Estimates for ideal, clean interfaces

Crystal, Functional, Remark, W_sep [J m-2]
AuSn(10-10) (P6_3/mmc)/La(0001) (P6_3/mmc) junction, surrogate r²SCAN+rVV10, -, 2.74
MgBe2N2(0001) (P-3m1)/MgPdF6(0001) (R-3) junction, surrogate r²SCAN+rVV10, -, 2.83
WO2(100) covered by Au(111), surrogate r²SCAN+rVV10, "this method has passed no lab check, and failed one on pairs that react", 1.35
KTaO3(110) covered by CuZn(110), surrogate r²SCAN+rVV10, this method failed a lab check: a work of adhesion's change between two substrates, 0.71
NbIr3(111) (Pm-3m)/NbB2(0001) (P6/mmm) junction, surrogate r²SCAN+rVV10, -, 5.86
YSi(010) (Cmcm)/ThN(110) (Fm-3m) junction, surrogate r²SCAN+rVV10, -, 1.92
V3S(110) (I-42m)/YSi2(101) (I4_1/amd) junction, surrogate r²SCAN+rVV10, -, 2.41
Pnma SnSe(100) on R-3m RbTbSe2(10-14), surrogate r²SCAN+rVV10, -, 0.5